ML-r²SCAN+rVV10 gives Sc3Al10In3O24 (space group P1) a hole mass of 6.7 m_e.
ML-DFT (r2SCAN) predicts that the (100) surface of In7GaFe8N16 (space group Pna21) has a valence band maximum below the vacuum level of 4.74 eV.
ML-DFT (r2SCAN) predicts that EuNGa2Al (space group I4mm, No. 107) has a predicted energy band gap of 0.00 eV.
ML-DFT (r2SCAN) predicts that Ra2Mg4PIr2Pt2 (space group C2/m, No. 12) has a plasma frequency ω_p of 2.98 eV.